Properties predicted by machine learning for known or invented materials

ML-DFT-r2SCAN run on Mn6AlV6Ga3 [C2/c] finished: E_f = -0.25 eV atom⁻¹
ML-DFT-PBEsol run on B7InPd43SbY14(331) slab [Fm-3m] finished: vacuum work function = 4.07 eV
ML-r2SCAN+rVV10 run on a-Sn17Sb16Te31Se36 (remark: a learned potential made the glass) finished: density = 5.56 g/cm^3
ML-BEEF-vdW, on RPBE's structures run on In5B3 [I4/mcm], (101) surface finished: ΔE_ads of H* (DFT, BEEF-vdW) = -0.04 eV
ML-DFT-r2SCAN run on B6LiNb2(11-21) slab [P6/mmm] finished: adsorption energy E_ads of S at the r2SCAN level = -2.49 eV
ML-DFT-r2SCAN run on CaScN [P4/nmm] finished: predicted band-gap energy = 0.00 eV
ML-DFT-r2SCAN run on ScZr2 [Cmcm] finished: E_f = 0.02 eV atom⁻¹
an ML model of the study of a defect (r2SCAN+rVV10, against HSE06's band edges) run on ordered AlSb0.5As0.5 [I-42d], Cr_Al center (remark: further charges may be stable) finished: E_f(defect) at EF = (EV + EC)/2 for the most favorable chemical potentials = 1.51 eV
ML-r2SCAN+rVV10 run on As2CsSe6Y(0001) slab [P312] finished: valence band maximum below the vacuum level = 4.07 eV
ML-r2SCAN+rVV10 run on niobium phosphide (001) [I41md]/barium titanate (11-20) [R3m] stack (remark: this method failed a lab check) finished: W_sep = 2.27 J m⁻²
ML-DFT-r2SCAN run on Al2Au3In4Pt3 [P4/nmm] finished: predicted band-gap energy = 0.00 eV
ML-r2SCAN with HSE06 band edges run on ScAlTiO5 [Cmc21], La on Ti's site (remark: further charges may be stable) finished: (1+/0) thermodynamic transition level above the valence band edge = 0.93 eV
ML-r2SCAN+rVV10 run on Cs2HgO2(110) [I4/mmm]/silver sulfate (111) [Fddd] stack (remark: this method failed a lab check) finished: W_sep = 0.81 J m⁻²
ML-DFT-r2SCAN run on CaMoO4 [I41/amd], (100) surface, from the bulk band edges finished: valence band maximum below the vacuum level = 8.18 eV
ML-r2SCAN+rVV10 run on As2CaCo3 [C2/m], one arsenic and one cobalt atom with their lattice sites swapped, charge: 0 finished: antisite pair formation energy (nearby sites) = 2.77 eV
ML-r2SCAN with HSE06 band edges run on ScZn12 on Ga2AsSb(110) (remark: this method failed a lab check) finished: Schottky barrier Φn = 0.07 eV
ML-r2SCAN, quasi-harmonic to first order run on CaGeLaO7Sb [P6322] finished: average linear CTE at room temperature (r2SCAN) = 6.5 ×10⁻⁶ K⁻¹
ML-r2SCAN+rVV10 run on amorphous 73.9Al2O3·26.1PbO (remark: a learned potential made the glass) finished: density = 4.20 g/cm^3
ML-DFT-r2SCAN run on TaC on ZnS(001) finished: γ_int = 0.64 J m⁻²
ML-DFT-r2SCAN run on ordered Hf0.5Ti1.5Sb [Pmc21] finished: shear modulus = 49.0 GPa
ML-HSE06+SOC run on In0.25Ga0.75N/ZnO on ZnO(0001) (remark: this method failed a lab check) finished: ΔEc (ZnO relative to In0.25Ga0.75N) = 0.28 eV
ML-DFT-r2SCAN run on AlGaAs2(110)–chromium monosilicide interface finished: γ_int = 1.83 J m⁻²
ML-r2SCAN with HSE06 band edges run on Pt2Ga3 on ZnO(0001) (remark: this method failed a lab check) finished: Schottky barrier Φn = 0.04 eV
ML-DFT-r2SCAN run on N2Sc3Sn2Ti [P3m1] finished: ħω_p = 4.08 eV
ML-DFT-HSE06 run on ordered GeSe0.875S0.125 [P-1], N_Se center (remark: further charges may be stable) finished: (0/1−) thermodynamic transition level above the valence band edge = 0.13 eV
ML-DFT-r2SCAN run on crystalline Nb3BeN4/alumina interface, interfacial oxygen 2 nm⁻² (remark: a learned potential made the glass; this method failed a lab check) finished: effective gate work function φm,eff = 4.18 eV
ML-DFT-HSE06 run on AuPS4 [P-1], Cl_S center (remark: further charges may be stable) finished: (1+/0) thermodynamic transition level above the valence band edge = 0.60 eV
ML-DFT-r2SCAN run on Tl3BS4 [C2], (100) surface finished: valence band maximum below the vacuum level = 5.20 eV
ML-r2SCAN+rVV10 with HSE06 band edges run on platinum(111)/orthorhombic perovskite-type lanthanum gallate (010) interface finished: Schottky barrier Φn = 3.34 eV
ML-r2SCAN+rVV10 run on CsCu15Sn16(0001) slab [P-3m1] finished: surface energy per unit area = 0.39 J m⁻²
ML-r2SCAN+rVV10 run on amorphous B64P24Al12 oxide (remark: a learned potential made the glass) finished: Young's modulus of elasticity = 41.1 GPa
ML-DFT-r2SCAN run on a-Ge27As11Te7Se55 (remark: a learned potential made the glass) finished: εs = 10.5